Estimates, from a fitted model

# ML-estimated bandgap [eV]; ML-estimated hardness [GPa]; ML-estimated θ_D [kelvins]; ML-estimated modulus of rigidity [GPa]; ML-estimated highest phonon frequency [cm⁻¹]
BaGa3.2Al0.8S7 3.67 4.1 290 23.1 490
BaNi2Se3 0.47 2.1 210 19.3 250
GdTm3S6 (#36) 2.22 3.3 280 36.5 340
YCu3S3 1.67 2.7 310 34.4 330
Ag3SiTe3 1.25 1.4 130 8.7 350
La2Zn2CoO6 (#14) 2.49 6.1 400 60 650
Ba2.99Sr0.01In2P4O16 3.89 4.5 380 37.2 1100
P4/nmm BiLiOSe 1.04 1.5 240 28.0 500
Bi6SO12 3.13 2.5 220 24.8 950
Rb4Zn(SiSe3)2 2.85 1.3 160 9.1 490
HgCdC4O4N4 4.00 2.2 210 10.6 2100
RbPbBr0.17Cl2.83 3.10 0.44 150 8.5 210
Ba1.84Sr0.16Sb7HO14 2.79 3.0 230 18.7 1100
Na2Mo2O7 3.50 2.6 340 22.8 950
AgAs2F3Pb3 1.02 1.7 170 19.8 260
P-6c2 CaPb(GeO3)3 3.55 6.2 380 39.6 870
Tl2Hg3Sn2S8 2.12 1.0 150 12.6 360
Al1.12Ga0.88O3 6.47 19 760 123 770
KBa3TaO6 4.10 5.1 280 36.8 740
Ba2Sb2O7 3.83 8 440 71 760
Mg1.6Fe0.4Os2O7 0.47 10 460 71 750
Eu3Li2Ge2S8 2.23 2.4 260 22.1 410
PdV2S7 0.96 2.6 250 16.6 500
Gd2CBr2 0.46 2.7 210 20.6 430